Surrogate-model predictions

Au (111) [Fm-3m]/Ge<sub>2</sub>Sb<sub>2</sub>Te<sub>5</sub> (0001) [P-3m1] stack by ML-estimated r2SCAN+rVV10 (remark: this method failed a lab check: work of separation) -> work of separation 0.72 J/m²
HfTe<sub>5</sub> (010) [Cmcm]/Sr<sub>2</sub>NI (0001) [R-3m] stack by ML-estimated r2SCAN+rVV10 (remark: this method failed a lab check: work of separation) -> work of separation 0.34 J/m²